Within ML-r2SCAN+rVV10, the (111) surface of B16TeSe15 in Cm is found to have a specific surface energy of 0.67 J/m².
Within ML-HSE06 + spin-orbit coupling, the interface of Zn<sub>x</sub>Cd<sub>1−x</sub>Se (x = 0.5) with CdS, coherently strained to (001)-oriented InP (remark: this method failed a lab check) is found to have a conduction band step from Zn<sub>0.5</sub>Cd<sub>0.5</sub>Se to CdS of -0.21 eV.
Within ML-r2SCAN, the (131) surface of Pb2O(CrO4) in C2/m (from the bulk band edges) is found to have an ionization potential (IP) of 6.45 eV.
Within ML-r2SCAN, calcium metaborate(I) is found to have an E<sub>form</sub> of -2.92 eV per atom.
Within an ML model of the study of adsorption in HSE06 (starting from r2SCAN's structures), the (001) surface of CaGa4Al2 in I4/mmm is found to have a carbon adsorption energy calculated with the HSE06 hybrid functional of 3.23 eV.
Within ML-r2SCAN, Sr3Ca3Zn8Ni8N in R3m is found to have a plasma frequency ω<sub>p</sub> of 2.89 eV.
Hf<sub>2</sub>Re<sub>3</sub>Pt<sub>5</sub> in #128 was studied in ML-r2SCAN, where its E<sub>form</sub> equals -0.63 eV per atom.
Within ML-PBEsol+U, Ba<sub>3</sub>MgIrO<sub>6</sub> in #25 is found to have an electronic part of the relative permittivity (ε<sub>el</sub>) of 5.78.
the MgNi<sub>6</sub>Al<sub>5</sub> (105) surface in #71 was studied in an ML model of the study of adsorption in HSE06+D4 (starting from r2SCAN's structures), where its OH adsorption energy (HSE06+D4) equals -0.99 eV.
Ca<sub>3</sub>W<sub>2</sub>O<sub>9</sub> in #11 was studied in ML-HSE06 (remark: without LO-TO splitting), where its highest-frequency Γ mode without LO–TO splitting equals 945 cm-1.
the interface of Ba<sub>0.5</sub>Sr<sub>0.5</sub>Hf<sub>0.75</sub>Ti<sub>0.25</sub>O<sub>3</sub> with Sr<sub>x</sub>Pb<sub>1−x</sub>HfO<sub>3</sub> (x = 0.5), coherently strained to (001)-oriented KTaO<sub>3</sub> was studied in an ML model of a dielectric-dependent hybrid + spin-orbit coupling (remark: this method failed a lab check), where its conduction band step from Ba<sub>0.5</sub>Sr<sub>0.5</sub>Hf<sub>0.75</sub>Ti<sub>0.25</sub>O<sub>3</sub> to Sr<sub>0.5</sub>Pb<sub>0.5</sub>HfO<sub>3</sub> equals 0.23 eV.
Sr<sub>2</sub>Cd<sub>3</sub>S<sub>5</sub> in #71 was studied in ML-r2SCAN, where its effective hole mass equals 0.88 mₑ.
Within ML-r2SCAN+rVV10, Li<sub>2</sub>SnBr<sub>4</sub> in #12 is found to have an effective hole mass of 0.76 mₑ.
Within ML-r2SCAN with HSE06 band edges, FeCo<sub>2</sub>Al/ZnTe(110) (remark: this method failed a lab check) is found to have a Schottky barrier height for electrons of 1.00 eV.
CrMoF7 in P21 was studied in ML-HSE06, where its estimated bandgap equals 2.37 eV.
Within ML-PBEsol, IrAuRhSb in #129 is found to have an E<sub>form</sub> of -0.07 eV per atom.